Pnma TiSi(110) on Fm-3m Cu(110), fit 2 | ML-r2SCAN+rVV10 (remark: this method failed a lab check) | W_sep: 3.1 J m-2
P63/mmc NbSe2(0001) on Pnma Sr3SiO(100) | ML-r2SCAN+rVV10 (remark: this method failed a lab check) | W_sep: 1.5 J m-2
Bi3Se4(0001) (R-3m)/InGaN2(010) (Pmc21) [wurtzite (10-10)] | ML-r2SCAN+rVV10 (remark: this method failed a lab check) | W_sep: 0.9 J m-2
Fd-3m ZnGa2O4(100) on C2/m NbAs2(001) | ML-r2SCAN+rVV10 (remark: this method failed a lab check) | W_sep: 2.8 J m-2
BaSrTi2O6(110) (I4mm) [perovskite (100)]/W(111) (Im-3m) | ML-r2SCAN+rVV10 (remark: this method failed a lab check) | W_sep: 2.9 J m-2
PtO2(100) (Pnnm)/SrN2O6(100) (Pa-3) | ML-r2SCAN+rVV10 (remark: this method failed a lab check) | W_sep: 0.9 J m-2
Ba2NF(10-14) (R-3m)/AgYTe2(101) (P-421m) | ML-r2SCAN+rVV10 (remark: this method failed a lab check) | W_sep: 0.9 J m-2
Nb3Au(111) (Pm-3n)/TiO2(101) (P42/mnm) | ML-r2SCAN+rVV10 (remark: this method failed a lab check) | W_sep: 2.7 J m-2
F-43m ZnSe(110) on I4/mmm Ba2ZrO4(001), fit 2 | ML-r2SCAN+rVV10 (remark: this method failed a lab check) | W_sep: 0.5 J m-2
Pmmn TaNi3(001) on R-3m BaSiF6(11-20) | ML-r2SCAN+rVV10 (remark: this method failed a lab check) | W_sep: 0.5 J m-2
Fm-3m Pd(100) on P-3m1 NiTe2(0001) | ML-r2SCAN+rVV10 (remark: this method failed a lab check) | W_sep: 2.4 J m-2
La2O3(0001) (P-3m1)/GeSb2Te4(0001) (R-3m) | ML-r2SCAN+rVV10 (remark: this method failed a lab check) | W_sep: 0.3 J m-2
Pm-3m FeRh(110) on Fm-3m Na2Se(111) | ML-r2SCAN+rVV10 (remark: this method failed a lab check) | W_sep: 0.7 J m-2
YOF(0001) (R-3m)/CuGaSe2(110) (I-42d) | ML-r2SCAN+rVV10 (remark: this method failed a lab check) | W_sep: 0.4 J m-2
R-3m LiRhO2(10-14) on P63/mmc WSe2(0001) | ML-r2SCAN+rVV10 (remark: this method failed a lab check) | W_sep: 0.6 J m-2
P-62m Pt2Ge(10-10) on Pmmn Cu3Sn(001) | ML-r2SCAN+rVV10 (remark: this method failed a lab check) | W_sep: 2.6 J m-2
MoSi2(001) (I4/mmm)/CaO(100) (Fm-3m), fit 2 | ML-r2SCAN+rVV10 (remark: this method failed a lab check) | W_sep: 1.0 J m-2
Ni3Ge(111) (Pm-3m)/PbF4(001) (I4/mmm) | ML-r2SCAN+rVV10 (remark: this method failed a lab check) | W_sep: 2.1 J m-2
PtTe(0001) (R-3m)/NiSi2(110) (Fm-3m) | ML-r2SCAN+rVV10 (remark: this method failed a lab check) | W_sep: 0.8 J m-2
P4/mmm TiAl(101) on P2/c LuTaO4(010) | ML-r2SCAN+rVV10 (remark: this method failed a lab check) | W_sep: 1.4 J m-2
CdF2(110) (Fm-3m)/SiC2N4(110) (Pn-3m) | ML-r2SCAN+rVV10 (remark: this method failed a lab check) | W_sep: 0.5 J m-2
F-43m SiC(100) on R-3m NiCl2(0001) | ML-r2SCAN+rVV10 (remark: this method failed a lab check) | W_sep: 0.4 J m-2
SiO2(100) (P41212)/MgAl2O4(110) (Fd-3m) | ML-r2SCAN+rVV10 (remark: this method failed a lab check) | W_sep: 3.2 J m-2
Hf5Al3N(10-10) (P63/mcm)/AuSn(10-11) (P63/mmc) | ML-r2SCAN+rVV10 (remark: this method failed a lab check) | W_sep: 2.8 J m-2